Output of a DFT surrogate:

At the ML-r2SCAN+rVV10 with HSE06 band edges level, the YAlO3 (001)/CuScS2 (11-20) interface shows an E_v(film) - E_v(substrate) of -3.0 eV.